Properties predicted by machine learning for materials that may not exist:

| formula | space group | system | theory | remark | result |
|---|---|---|---|---|---|
| Fe1 Mn2 Si3 V3 | Amm2, no. 38 | - | ML-r2SCAN+rVV10 | - | bulk modulus 160 GPa |
| amorphous tin indium germanium tantalum oxide (Sn₀.₃₈In₀.₃₆Ge₀.₁₆Ta₀.₁O₁.₈₇) | - | - | ML-r2SCAN+rVV10 | a learned potential made the glass | Young's modulus 109 GPa |
| C1 Li2 O5 Ti1 | P4/nmm, no. 129 | - | ML-r²SCAN | - | bulk modulus 94 GPa |
| CoSn₂/Si(110), with segregated Ge | - | - | ML-r2SCAN with HSE06 band edges | this method failed a lab check | electron barrier 0.56 eV |
| C2/m TaAs2(20-1) on I-42d ZnSnAs2(100) | - | - | ML-r2SCAN+rVV10 with HSE06 band edges | this method failed a lab check | electron barrier 0.33 eV |
| Dy3 Ga1 Se2(1 1 4) slab | Immm, no. 71 | - | ML-r2SCAN+rVV10 | - | work function 3.43 eV |
| As8 Mg3 Si6 | R3̄m, no. 166 | - | ML-r²SCAN | - | shear modulus 33.5 GPa |
| amorphous lanthanum silicon zirconium hafnium oxide (La₀.₃₅Si₀.₃₁Zr₀.₂₃Hf₀.₁₁O₁.₈₂₅) | - | - | ML-r2SCAN with HSE06's shift | a learned potential made the glass; this method failed a lab check | predicted Tauc gap 5.63 eV |
| Ca3 La1 Pt8(011̄2) slab | R3m, no. 160 | - | ML-r²SCAN | - | work function 3.48 eV |
| Ag7NbO6 | R3 | - | ML-HSE | without LO-TO splitting | highest zone-center phonon frequency 720 cm⁻¹ |
| Fe6RhSi | P4/mmm | (100) surface | ML-r²SCAN | - | surface energy 2.22 J/m² |
| Si0.0625Ge0.9375/In0.8125Ga0.1875P on Ge(001) | - | - | ML-HSE06 with spin–orbit coupling | this method failed a lab check | electron barrier from the first layer into the second -0.04 eV |